Approximate values from a learned model for known or invented materials.

With ML-DFT (r2SCAN), we obtain for Sc4SrGa5Sn (space group P-6m2) an imaginary part of the interband dielectric function at 0.75 eV of 38.7. With ML-r2SCAN+rVV10, we obtain for Sr$_{6}$Sb$_{2}$OFe (space group #225) a universal elastic anisotropy index of 0.095. With ML-r2SCAN+U, we obtain for Mg$_{4}$V$_{3}$O$_{7}$ (space group #71) a maximum local moment m$_{max}$ of 2.20 μB. Calculations on ReCo$_{3}$ (space group #194) with ML-DFT (r2SCAN) yield a magnetic energy difference ΔE = E$_{other}$ − E$_{FM}$ (lowest-energy other order) of -22 meV per magnetic atom.